The room-temperature ML-estimated thermal conductivity for KGa2AgSe4 (potassium gallium silver selenide) (P21/c, monoclinic) is approximately 0.78 W/(m K).
The room-temperature ML-estimated lattice contribution to the thermal conductivity for Rb2Sn4Te2Se3 is approximately 0.62 W/(m K).